Estimated by a model fitted to DFT

P6/mmm YSi2(11-20) on I4/mmm Pa(101) | ML-r2SCAN+rVV10 | ideal work of separation 2.69 J m-2
Pm-3m ThTe(111) on P212121 ZnO2H2(010) | ML-r2SCAN+rVV10 (remark: this method failed a lab check: work of separation) | ideal work of separation 2.23 J m-2
orthorhombic potassium niobate (100)/tetragonal praseodymium oxychloride (001) | ML-r2SCAN+rVV10 | ideal work of separation 0.33 J m-2
P63/mmc Ru(10-11) on F-43m ScPtSb(110) | ML-r2SCAN+rVV10 (remark: this method failed a lab check: work of separation) | ideal work of separation 3.46 J m-2
cubic TiIr3(111)/tetragonal PaAs2(001) | ML-r2SCAN+rVV10 | ideal work of separation 3.29 J m-2
cubic cadmium telluride (110)/cubic indium phosphide (110) | ML-r2SCAN+rVV10 | ideal work of separation 0.54 J m-2
ζ-Fe2N-type divanadium carbide (110)/osmium(0001) interface | ML-r2SCAN+rVV10 (remark: this method has passed no lab check, and failed one on pairs that react) | ideal work of separation 5.27 J m-2
β-Ta2N(0001)/cubic tin telluride (100) | ML-r2SCAN+rVV10 (remark: this method failed a lab check: work of separation) | ideal work of separation 2.71 J m-2
C49-type hafnium disilicide (111)/calcium(111) interface | ML-r2SCAN+rVV10 (remark: this method has passed no lab check, and failed one on pairs that react) | ideal work of separation 2.29 J m-2
I-4 Zr3Te(110) on Fm-3m Ca(110) | ML-r2SCAN+rVV10 | ideal work of separation 1.73 J m-2
rhombohedral RbTmS2(0001)/cubic silicon(110) | ML-r2SCAN+rVV10 | ideal work of separation 0.29 J m-2
B2 HoRh(111)/tetragonal Ir3Si(110) | ML-r2SCAN+rVV10 | ideal work of separation 4.43 J m-2
CrB-type niobium monoboride (010)/sodium(110) interface | ML-r2SCAN+rVV10 (remark: this method has passed no lab check, and failed one on pairs that react) | ideal work of separation 1.25 J m-2
I4/m Ga2Te5(100) on P-3m1 Sm2O2S(0001) | ML-r2SCAN+rVV10 | ideal work of separation 0.34 J m-2
orthorhombic dinickel germanide (100)/cubic LuRh2(100) | ML-r2SCAN+rVV10 | ideal work of separation 3.38 J m-2
rock salt-type hafnium carbide (110)/lanthanum(001) interface | ML-r2SCAN+rVV10 (remark: this method has passed no lab check, and failed one on pairs that react) | ideal work of separation 3.62 J m-2
L21 Co2FeSi(100)/cubic scandium monosulfide (100) | ML-r2SCAN+rVV10 | ideal work of separation 2.24 J m-2
orthorhombic hafnium monosilicide (110)/fcc rhodium(100) | ML-r2SCAN+rVV10 | ideal work of separation 5.18 J m-2
Chevrel-phase Mo3Te4(10-11)/orthorhombic antiperovskite Sr3SiO(010) | ML-r2SCAN+rVV10 (remark: this method failed a lab check: work of separation) | ideal work of separation 1.64 J m-2
cubic yttrium nitride (100)/orthorhombic rhodium(III) oxide (010) | ML-r2SCAN+rVV10 | ideal work of separation 1.58 J m-2
Cmcm ZrGe2(021) on Pnma SrNbO3(100) | ML-r2SCAN+rVV10 | ideal work of separation 1.97 J m-2
rutile-type zinc fluoride (110)/osmium(0001) interface | ML-r2SCAN+rVV10 (remark: this method failed a lab check: a work of adhesion's change between two substrates) | ideal work of separation 0.82 J m-2
Pb(111) on ZnTiO3(10−14) (ilmenite structure) | ML-r2SCAN+rVV10 (remark: this method failed a lab check: a work of adhesion's change between two substrates) | ideal work of separation 0.53 J m-2
cubic Ta3Al2C(100)/rock-salt neodymium nitride (100) | ML-r2SCAN+rVV10 (remark: this method failed a lab check: work of separation) | ideal work of separation 2.52 J m-2
zirconia(110) (polar orthorhombic hafnia type)/silver(111) interface | ML-r2SCAN+rVV10 (remark: this method failed a lab check: a work of adhesion's change between two substrates) | ideal work of separation 0.92 J m-2
P-31m SrSb2O6(11-20) on Pnma TcP3(100) | ML-r2SCAN+rVV10 | ideal work of separation 1.91 J m-2
Pmn21 WTe2(001) on R-3m Sb2Te2Se(0001) | ML-r2SCAN+rVV10 (remark: this method failed a lab check: work of separation) | ideal work of separation 0.27 J m-2
Pnnm PtGe2(010) on Pm-3m TbMg(100) | ML-r2SCAN+rVV10 | ideal work of separation 2.98 J m-2
cubic iridium(111)/orthorhombic barium metasilicate (001) | ML-r2SCAN+rVV10 (remark: this method failed a lab check: work of separation) | ideal work of separation 1.09 J m-2
rutile-type ruthenium dioxide (110)/aluminum(001) interface | ML-r2SCAN+rVV10 (remark: this method has passed no lab check, and failed one on pairs that react) | ideal work of separation 3.83 J m-2
Fm-3m Au(111) on P21/m Ir4Si5(001) | ML-r2SCAN+rVV10 | ideal work of separation 2.39 J m-2
rhombohedral PdCoO2(0001)/cubic V3Sn(100) | ML-r2SCAN+rVV10 | ideal work of separation 5.04 J m-2